These calculated values have been blurred a little, so none is exact

- bixbyite In2O3 (space group Ia-3), Hf on In's site next to Zr on In's site: approximate HSE06 binding energy (positive if they attract) (Fermi level at the host's own trapped hole's level) -0.12 eV